Compound; Symmetry; Functional; Volume-specific absorption cross-section σ_abs/V of a small sphere in H₂O (700–1350 nm) [μm²/μm³]
Ba2 Bi1 Ge3; I-4; ML-DFT (r2SCAN); 6.48
BaIr3Si; C2/m; ML-DFT (r2SCAN); 4.54